Surrogate-model predictions

estimated HSE06 gives the F-on-O substitution as a nearest neighbour of interstitial Li in β-Ga2O3 a binding energy with the Fermi level at the host's own trapped hole's level of -0.39 eV.

estimated HSE06 gives the N-on-O substitution next to the Ni_i defect in θ-Al2O3 a reaction energy gain for N_O(+1) + Ni_i(+2) → N_O–Ni_i(+3) of -0.1 eV.